Estimated by a model fitted to DFT

With ML-r2SCAN+rVV10, we obtain for Ccce AuSn4(001) on P4/nmm Ta2Se(001) a work of separation of 0.49 J/m².
With ML-r2SCAN+rVV10, we obtain for P6222 NbSi2(10-10) on P4/mbm V3B2(201) a work of separation of 4.15 J/m².
With ML-r2SCAN+rVV10, we obtain for a film of Nb₂GaC (0001) [P6₃/mmc] on YRh₂ (100) [Fd-3m] a work of separation of 4.34 J/m².
With ML-r2SCAN+rVV10, we obtain for a film of SrMg₂N₂ (0001) [P-3m1] on InSiTe₃ (0001) [P-31m] a work of separation of 0.64 J/m².
Calculations on a film of MoO₂ (100) [P2₁/c] on LuPd (110) [Pm-3m] with ML-r2SCAN+rVV10 yield a work of separation of 2.68 J/m².
Calculations on Pm-3m BaMoO3(100) on Pm-3m ThTe(111) with ML-r2SCAN+rVV10 yield a work of separation of 2.67 J/m².
Calculations on R-3m Sr2NBr(0001) on Cmcm La3TaO7(110) with ML-r2SCAN+rVV10 yield a work of separation of 0.82 J/m².
Calculations on a film of Ta (110) [Im-3m] on Nb₄N₅ (001) [I4/m] with ML-r2SCAN+rVV10 yield a work of separation of 3.46 J/m².
Calculations on a film of MoP (0001) [P-6m2] on Zr₃Te (110) [I-4] with ML-r2SCAN+rVV10 yield a work of separation of 4.89 J/m².
With ML-r2SCAN+rVV10, we obtain for a film of YNi₂ (111) [Fd-3m] on PdHg (101) [P4/mmm] a work of separation of 2.76 J/m².
Calculations on a film of MgB₂ (10-11) [P6/mmm] on GeO₂ (101) [P4₂/mnm] with ML-r2SCAN+rVV10 (remark: this method failed a lab check: work of separation) yield a work of separation of 2.76 J/m².
With ML-r2SCAN+rVV10, we obtain for a film of RuAl (100) [Pm-3m] on In (110) [I4/mmm] a work of separation of 4.19 J/m².
Calculations on a film of ScNi₂ (100) [Fd-3m] on Ni₃Si (100) [Pm-3m] with ML-r2SCAN+rVV10 yield a work of separation of 4.68 J/m².
With ML-r2SCAN+rVV10, we obtain for P6/mmm ZrB2(10-11) on Pm-3m TiIr3(110) a work of separation of 4.78 J/m².
Calculations on a film of TmIn₃ (111) [Pm-3m] on Sm (0001) [P6₃/mmc] with ML-r2SCAN+rVV10 yield a work of separation of 2.23 J/m².
Calculations on a film of Nb₃Au (111) [Pm-3n] on TaMoN (001) [P4/nmm] with ML-r2SCAN+rVV10 yield a work of separation of 2.55 J/m².
With ML-r2SCAN+rVV10, we obtain for a film of MgAu (100) [Pm-3m] on MgSb₂O₆ (100) [P4₂/mnm] (remark: this method failed a lab check: work of separation) a work of separation of 2.91 J/m².
With ML-r2SCAN+rVV10, we obtain for a film of MoGe₂ (001) [Pnma] on MoSi₂ (101) [I4/mmm] a work of separation of 3.28 J/m².
Calculations on a film of CdF₂ (110) [Fm-3m] on BeTe (110) [F-43m] with ML-r2SCAN+rVV10 yield a work of separation of 1.69 J/m².
Calculations on a film of MgSb₂O₆ (101) [P4₂/mnm] on GaF₃ (10-14) [R-3c] with ML-r2SCAN+rVV10 yield a work of separation of 1.08 J/m².
Calculations on a film of Gd₂BiO₂ (001) [I4/mmm] on AlInAs₂ (001) [P-4m2] [zincblende (100)] with ML-r2SCAN+rVV10 (remark: this method failed a lab check: work of separation) yield a work of separation of 1.82 J/m².
With ML-r2SCAN+rVV10, we obtain for I4/mcm TiSb2(112) on Fm-3m Pt(111) a work of separation of 3.26 J/m².
Calculations on P-3m1 Ta2C(0001) on P4/mmm CoPt(001) with ML-r2SCAN+rVV10 yield a work of separation of 6.11 J/m².
Calculations on a film of Er (0001) [P6₃/mmc] on BaCeO₃ (001) [Pnma] with ML-r2SCAN+rVV10 (remark: this method failed a lab check: work of separation) yield a work of separation of 2.8 J/m².